Machine-learning estimates, not calculations

compound, case, theory, remark, "+1/-1 level, VBM-referenced [eV]"
monoclinic HfO2, 1NN complex of Zr at a site normally held by Hf with an interstitial H atom, ML-estimated HSE06, shallow levels aren't counted, 4